Estimated by a model fitted to DFT

When the ScB2 (10−11) (aluminium diboride type)–Pd (111) interface is calculated with ML-estimated r2SCAN+rVV10 (remark: this method has passed no lab check, and failed one on pairs that react), the interface separation energy is 3.9 J/m2.

When the tetragonal Ca4As2O (001)/tetragonal Rb2CaH4 (001) interface is calculated with ML-estimated r2SCAN+rVV10, the work of separation per unit area is 0.7 J/m2.